Machine-learning estimates, not calculations

monoclinic HfO2, substitutional Lu on the Hf site immediately neighbouring Ni at a site normally held by Hf / surrogate HSE06 / binding energy (positive if they attract) (Lu_Hf(-1) + Ni_Hf(-2) → Lu_Hf–Ni_Hf(-3)): -0.27 eV